{"compound": "R-3m Bi2Te3(0001) on C2/m Ga4GeO8(20-1)", "method": "ML-r²SCAN+rVV10", "remark": "this method failed a lab check", "work per unit area to separate the interface into two free surfaces [J m⁻²]": 0.21}
{"compound": "film of tetragonal FePd(001) on tetragonal CdGeAs2(110)", "method": "ML-r²SCAN+rVV10", "remark": "this method failed a lab check", "work per unit area to separate the interface into two free surfaces [J m⁻²]": 2.58}
{"compound": "film of cubic NaI(110) on hexagonal WSe2(0001)", "method": "ML-r²SCAN+rVV10", "remark": "this method failed a lab check", "work per unit area to separate the interface into two free surfaces [J m⁻²]": 0.20}
{"compound": "film of trigonal Ta2N(0001) on cubic ZrCoBi(110)", "method": "ML-r²SCAN+rVV10", "remark": "this method failed a lab check", "work per unit area to separate the interface into two free surfaces [J m⁻²]": 3.95}
{"compound": "I41/amd TiO2(112) on Pnma BaI2(100)", "method": "ML-r²SCAN+rVV10", "remark": "this method failed a lab check", "work per unit area to separate the interface into two free surfaces [J m⁻²]": 0.46}
{"compound": "film of cubic MgAu(110) on rhombohedral Pt3Te4(0001)", "method": "ML-r²SCAN+rVV10", "remark": "this method failed a lab check", "work per unit area to separate the interface into two free surfaces [J m⁻²]": 1.01}
{"compound": "film of tetragonal HfH2(101) on orthorhombic La4O4Se3(010)", "method": "ML-r²SCAN+rVV10", "remark": "this method failed a lab check", "work per unit area to separate the interface into two free surfaces [J m⁻²]": 1.45}
{"compound": "film of cubic Cu3NbSe4(110) on hexagonal CdS(11-20)", "method": "ML-r²SCAN+rVV10", "remark": "this method failed a lab check", "work per unit area to separate the interface into two free surfaces [J m⁻²]": 0.64}
{"compound": "film of orthorhombic AlInN2(010) [wurtzite (10-10)] on hexagonal Hf(10-11)", "method": "ML-r²SCAN+rVV10", "remark": "this method failed a lab check", "work per unit area to separate the interface into two free surfaces [J m⁻²]": 4.06}
{"compound": "film of cubic TmAu(110) on HfP2Se6(110) [Fdd2]", "method": "ML-r²SCAN+rVV10", "remark": "this method failed a lab check", "work per unit area to separate the interface into two free surfaces [J m⁻²]": 1.53}
{"compound": "film of cubic ZnTe(110) on cubic V3Si(100)", "method": "ML-r²SCAN+rVV10", "remark": "this method failed a lab check", "work per unit area to separate the interface into two free surfaces [J m⁻²]": 1.89}
{"compound": "film of cubic NiAl(110) on tetragonal AlInP2(100) [zincblende (110)]", "method": "ML-r²SCAN+rVV10", "remark": "this method failed a lab check", "work per unit area to separate the interface into two free surfaces [J m⁻²]": 1.73}